CuRuAsF in P4/nmm, no. 129 by ML-DFT-r2SCAN → ratio of absorption cross-section to particle volume for a small sphere suspended in water at wavelengths of 700 to 1350 nm 4.7 μm²/μm³